# Machine-learning estimates for real and hypothetical materials

Within ML-r2SCAN, LiMoO<sub>6</sub>P (space group P2<sub>1</sub>, monoclinic) is found to have a formation energy of -2.29 eV/atom.
Within ML-r2SCAN+rVV10, TlYThTe4 (space group P2/m) is found to have a formation energy of -1.28 eV/atom.